# Neural-network predictions for materials that may not exist

## CeNb9Se5S8 in R-3
ML-r2SCAN+rVV10 results
maximum local moment m_max: 0.9 Bohr magnetons